Calculated results with some random noise added

β-Ga2O3 (C2/m), Ca on Ga's site next to N on O's site by approximate HSE06 (remark: Ca_Ga–N_O(+1) has rearranged away from the named sites; the host may rearrange around Ca_Ga–N_O(+1)) -> fixed-charge binding energy (q = +1) 1.27 eV
ZB GaAs, nearest-neighbour configuration of Zn on the Ga sublattice and Se occupying one As site by approximate HSE06 -> E_B (neutral) 1.61 eV
m-HfO2, Ba on Hf's site next to Ba on Hf's site by approximate HSE06 (remark: the host may rearrange around Ba_Hf(0)) -> charge-conserving binding energy for Ba_Hf(0) + Ba_Hf(0) → Ba_Hf–Ba_Hf(0) 2.2 eV
diamond, nearest-neighbour pair of a single Si atom replacing C and the C interstitial by approximate HSE06 -> binding energy (positive if they attract) (Si_C(0) + C_i(0) → Si_C–C_i(0)) 1.3 eV
bulk hexagonal BN, O on the N sublattice and a single O atom replacing N on neighbouring sites by approximate HSE06 (remark: the host may rearrange around O_N–O_N(-2)) -> complex binding energy for total charge -2 2.83 eV
bulk 2H-MoS2, nearest-neighbor pair of a S vacancy and P on the S site by approximate HSE06 -> neutral complex dissociation energy 0.3 eV
α-quartz SiO2 (P3221), O interstitial as a nearest neighbour of substitutional Hf on the Si site by approximate HSE06 -> energy released by the reaction Hf_Si(0) + O_i(-1) → Hf_Si–O_i(-1) 0.75 eV
rutile TiO2, F at an O site paired with a Ti vacancy by approximate HSE06 (remark: sensitive to the host's soft mode; the host may rearrange around F_O–v_Ti(0); F_O–v_Ti can rearrange into a lower defect; the host may rearrange around v_Ti(0)) -> binding energy (positive if they attract) (between neutral defects) 2.27 eV
4H-SiC, Mg_Si-Sc_Si pair by approximate HSE06 -> binding energy (positive if they attract) (between neutral defects) -0.39 eV
zinc-blende GaSb, complex of Ga on the Sb site and a H_i interstitial by approximate HSE06 -> binding energy of the complex formed via Ga_Sb(-2) + H_i(+1) → Ga_Sb–H_i(-1) 1.29 eV
α-Al2O3, complex of magnesium substituting for aluminum and the oxygen vacancy by approximate HSE06 -> binding energy for all-neutral constituents 3.9 eV
InGaZnO4 (P2/m), Zn_Ga-Zn_Ga complex, an ordered alloy by approximate HSE06 -> binding energy of the complex formed via Zn_Ga(0) + Zn_Ga(0) → Zn_Ga–Zn_Ga(0) -0.16 eV
diamond cubic Si (Fd-3m), Au_Si-Se_Si complex by approximate HSE06 -> binding energy of the pair in charge state -1 1.69 eV
hafnon (HfSiO4), F-on-O substitution in the first coordination shell of substitutional Ti on the Hf site by approximate HSE06 -> binding energy (positive if they attract) (between neutral defects) 2.65 eV
HfZrO4 (Pc), Mg on Hf's site next to Mg on Hf's site, an ordered alloy by approximate HSE06 (remark: the host may rearrange around Mg_Hf–Mg_Hf(-2)) -> energy released by the reaction Mg_Hf(-1) + Mg_Hf(-1) → Mg_Hf–Mg_Hf(-2) 1.24 eV
wurtzite GaN, complex of arsenic in place of one nitrogen atom and substitutional indium on the gallium sublattice by approximate HSE06 -> binding energy (positive if they attract) (As_N(+1) + In_Ga(0) → As_N–In_Ga(+1)) -0.16 eV
monoclinic ZrO2, Mg on Zr's site next to a vacancy of O by approximate HSE06 -> charge-neutral pair binding energy 6.56 eV
In0.5Ga0.5As, with In and Ga in alternate (001) planes (the real alloy is mostly random), extra H atom between lattice sites and interstitial H on neighbouring sites by approximate HSE06 -> binding energy (positive if they attract) (between neutral defects) 1 eV